Surrogate-model predictions for possibly hypothetical materials

formula  space group  case  method  remark  result
Bi$_2$GeLa$_6$O$_3$  #12  -  ML-r²SCAN+rVV10  -  predicted band gap E$_g$ 0.00 eV
amorphous Fe57B36Co7  -  -  ML-r²SCAN  a learned potential made the glass  E$_{form}$ -0.04 eV per atom
Al$_2$CuSiTe$_6$  #143  -  ML-r²SCAN+rVV10  -  incompressibility 28.2 GPa
1L WSe$_2$/CoSi$_2$(111) interface  -  -  ML-r²SCAN+rVV10 with HSE06 band edges  this method failed a lab check  electron barrier height 1.49 eV
SeTeZr  #129  $\mathrm{V_{Se}}^{0}$, at the Se-rich extreme  ML-r²SCAN  -  E$_f$ 3.25 eV
orthorhombic MoO$_3$(100)/cubic BaTe(100) heterointerface  -  -  ML-r²SCAN+rVV10 with HSE06 band edges  -  band offset VBM(MoO$_3$) − VBM(BaTe) -2.81 eV
a-SiBaAlBO$_x$N$_y$ (Si:Ba:Al:B = 83:10:4:3, O:N = 78:22)  -  -  ML-r²SCAN+rVV10  a learned potential made the glass  density ρ 2.84 g cm⁻³
SSe$_{15}$Zn$_{15}$ (100) surface  #25  -  ML-r²SCAN  -  specific surface energy 0.40 J/m²
ZrO$_2$/crystalline ScRe interface, interfacial oxygen 4.5 nm⁻²  -  -  ML-r²SCAN  a learned potential made the glass  unrelaxed W$_{ad}$ 4.65 J/m²
a-Ga$_{0.05}$Ge$_{0.34}$Si$_{0.13}$Se$_{0.48}$  -  -  an ML model of a learned potential  -  density ρ 4.25 g cm⁻³
OsZn2  C2/m  (20-1) surface  ML-r²SCAN+rVV10  -  specific surface energy 1.52 J/m²
Mg4AgIn7  C2/m  -  ML-r²SCAN  -  modulus of elasticity in shear 13.5 GPa
crystalline Ti3ZrMo4 on amorphous ZrO2 with 4.5 O/nm² between them  -  -  ML-r²SCAN  a learned potential made the glass  unrelaxed W$_{ad}$ 3.73 J/m²
MgS/GaAs0.9375Sb0.0625 on GaAs(001)  -  -  ML-HSE06 + spin-orbit coupling  this method failed a lab check  band offset CBM(GaAs$_{0.9375}$Sb$_{0.0625}$) − CBM(MgS) -0.58 eV
Sb(0001) on a Ti-terminated Ti$_2$AlN(0001) (211 MAX structure) substrate  -  -  ML-r²SCAN+rVV10  this method failed a lab check  work of separation (WoS) 2.17 J/m²
NbPtSi on CdSe(0001)  -  -  ML-r²SCAN with HSE06 band edges  this method failed a lab check  electron barrier height -0.26 eV